Neural-network predictions for real and hypothetical materials

Within ML-HSE06+SOC, the Mg0.0625Cd0.9375S–Al0.0625Ga0.9375As0.5Sb0.5 heterointerface on a (001) In0.125Al0.875Sb substrate (remark: this method failed a lab check) is found to have a ΔE_c (Al0.0625Ga0.9375As0.5Sb0.5 relative to Cd0.9375Mg0.0625S) of 0.09 eV.
the Ge0.1875Si0.8125–Ge0.5625Si0.4375 heterointerface on a (110) GaAs0.25P0.75 substrate was studied in ML-HSE06+SOC (remark: this method failed a lab check), where its ΔE_c (Si0.4375Ge0.5625 relative to Si0.8125Ge0.1875) equals 0.09 eV.
the In0.6875Al0.125Ga0.1875As0.1875P0.8125–InAs heterointerface on a (001) InP substrate was studied in ML-HSE06+SOC (remark: this method failed a lab check), where its ΔE_c (InAs relative to In0.6875Al0.125Ga0.1875As0.1875P0.8125) equals -0.60 eV.
the MgTe0.1875S0.8125–Ga0.125In0.875As heterointerface on a (001) InP substrate was studied in ML-HSE06+SOC (remark: this method failed a lab check), where its ΔE_c (In0.875Ga0.125As relative to MgS0.8125Te0.1875) equals -1.33 eV.
Within ML-HSE06+SOC, In0.5625Al0.25Ga0.1875As/InP on GaSb(001) (remark: this method failed a lab check) is found to have a ΔE_c (InP relative to In0.5625Al0.25Ga0.1875As) of 0.15 eV.
Within ML-HSE06+SOC, the Al0.625In0.375P–MgS heterointerface on a (001) GaAs substrate (remark: this method failed a lab check) is found to have a ΔE_c (MgS relative to In0.375Al0.625P) of 0.40 eV.
Within ML-HSE06+SOC, GaSb/In0.0625Al0.9375As on GaAs(110) (remark: this method failed a lab check) is found to have a ΔE_c (In0.0625Al0.9375As relative to GaSb) of 0.14 eV.
the GaP0.0625As0.9375–Al0.5In0.5As heterointerface on a (110) GaAs substrate was studied in ML-HSE06+SOC (remark: this method failed a lab check), where its ΔE_c (In0.5Al0.5As relative to GaAs0.9375P0.0625) equals 0.02 eV.